# Neural-network predictions for known or invented materials

ML-r2SCAN+rVV10 gives amorphous Ga60Ti30La10 oxide (remark: a learned potential made the glass) a ΔEf of -2.63 eV atom⁻¹.
ML-DFT (r2SCAN) predicts that a-CuNbGe (atomic ratio Cu:Nb:Ge = 64:14:22) (remark: a learned potential made the glass) has a ΔEf of 0.04 eV atom⁻¹.